Surrogate-model predictions

YRh2 (111) covered by vanadium aluminum carbide (0001) / estimated r2SCAN+rVV10 / separation work: 3.52 J/m²
F-43m BeTe(110) on Fddd RuAl2(001) / estimated r2SCAN+rVV10 / separation work: 1.14 J/m²